the junction between Zn0.625Hg0.375Se and InP0.75As0.25, strained to InP (001) was studied in ML-HSE06 + SOC (remark: this method failed a lab check), where its valence band offset ΔEv (positive if lower in InAs0.25P0.75) equals -0.20 eV.
I41md TaP(001) on Fm-3m GeTe(110) was studied in ML-r2SCAN+rVV10 with HSE06 band edges (remark: this method failed a lab check), where its n-type Schottky barrier height equals 0.37 eV.
Within ML-r2SCAN with HSE06 band edges, the point defect Li(Mg) in tetragonal SnMgLi2S4 (I-4, #82) (in the growth that favours it most) (remark: further charges may be stable) is found to have a ΔHf (EF = E_VBM + Eg/2) of 0.42 eV.
MgCu2/3C-SiC(110) was studied in ML-r2SCAN with HSE06 band edges (remark: this method failed a lab check), where its n-type Schottky barrier height equals 0.75 eV.
tetragonal HfPuBa2O6 (I4/m, #87) was studied in ML-r²SCAN, where its electron effective mass equals 10.6 m0.
rhombohedral In2Pd3Sc2 (R-3m, #166) was studied in ML-r²SCAN, where its G equals 37.2 GPa.
The (1 0 0) facet of monoclinic Ti2HfCr3In2Tl4S16 (C2, #5) was studied in ML-r²SCAN, where its Ead of H using r²SCAN equals -0.05 eV.
Within ML-r²SCAN, glassy Al0.36La0.31Sc0.18Si0.15O1.575 (remark: a learned potential made the glass) is found to have an estimated band gap including tail states of 4.28 eV.
Within ML-r2SCAN+rVV10, In(001)/1L-Bi2Te3 is found to have a rigid work of separation of 0.42 J/m2.
Within ML-r²SCAN, tetragonal In2ZrSc (P4/mmm, #123) is found to have an enthalpy of formation of -0.49 eV per atom.
TiHf2Ir2PtSnPdLa (Imm2) was studied in ML-r²SCAN, where its estimated energy gap equals 0.00 eV.
Within ML-HSE06 + SOC, the junction between In0.625Ga0.375As0.5625P0.4375 and InP0.1875As0.8125, strained to InP (001) (remark: this method failed a lab check) is found to have a conduction band offset ΔEc (positive if lower in In0.625Ga0.375As0.5625P0.4375) of -0.22 eV.
Within ML-r²SCAN, monoclinic Sn6Cu3Ir8Hf7Sc3Li4Sb4 (Cm, #8) is found to have a r2SCAN-calculated ε_inf of 17.6.
Within ML-r²SCAN, cubic AlMnPdSc (F-43m, #216) is found to have a bulk elastic modulus of 106 GPa.
Ca3GeO(121) [Imma] deposited on InSb(110) [F-43m] was studied in ML-r2SCAN+rVV10 with HSE06 band edges, where its valence band offset ΔEv (positive if lower in InSb) equals 0.51 eV.
Within ML-r²SCAN, the Mg–Al antisite pair in tetragonal Al4CoMg (I4/mcm, #140) (charge: 0) is found to have a swap energy ΔE_swap for two nearby atoms of 0.46 eV.